Rough figures, taken from calculations and perturbed at random.

The predicted impurity-vacancy binding energy (positive for attraction) for vacancy-assisted diffusion of substitutional zirconium on rhodium sites in rhodium metal (Rh), using approximate r2SCAN, is 0.2 eV.
The entry for Cr migration by the vacancy mechanism in Ta (Im-3m, bcc, on Ta's site, paired with a vacancy of Ta) records the approximate r2SCAN impurity-vacancy binding energy (positive for attraction) as 0.2 eV.
With the approximate r2SCAN functional, the impurity-vacancy binding energy (positive for attraction) for vacancy-assisted diffusion of substitutional tungsten on nickel sites in nickel (Ni) works out to about 0.06 eV.
This section concerns vacancy-assisted diffusion of substitutional tantalum on titanium sites in hcp titanium (No. 194), whose impurity-vacancy binding energy (positive for attraction) in approximate r2SCAN is 0.1 eV.
